Neural-network predictions for real and hypothetical materials:

monolayer HfSe2 supported on AuIn2(111) was studied in ML-r2SCAN+rVV10 with HSE06 band edges (remark: this method failed a lab check), where its electron barrier height equals 0.21 eV.
Be2 O6 Ru1 Y1(0 1 0) (P2_1/c, no. 14) (from the bulk band edges) was studied in ML-r²SCAN, where its ionization potential equals 6.31 eV.
Within ML-r²SCAN, a HfH2/InP(100) stack is found to have an interface energy E_int of 0.42 J m⁻².
Within ML-PBEsol, Al1 Rh1 Sc1 (Pnma, no. 62) is found to have an electrical resistivity at 300 K of 40.7 uOhm cm.
Within ML-RPBE, Co1 Mo1 Te1(0 1 0) (Pbca, no. 61) is found to have a RPBE-calculated adsorption energy E_ads for CH3 of 1.31 eV.
amorphous aluminum tantalum lanthanum oxide (Ta/(Al+Ta+La) = 0.27, La/(Al+Ta+La) = 0.25) was studied in ML-r2SCAN+rVV10 (remark: a learned potential made the glass), where its formation energy equals -3.34 eV atom⁻¹.
Ta3 W4 (I4/mmm, no. 139) was studied in ML-r²SCAN, where its bulk modulus K equals 267 GPa.
a-Al–Se–S (14 at.% Al, 14 at.% Se and 72 at.% S) was studied in ML-r2SCAN+D3 (remark: a learned potential made the glass), where its estimated band gap excluding tail states equals 1.87 eV.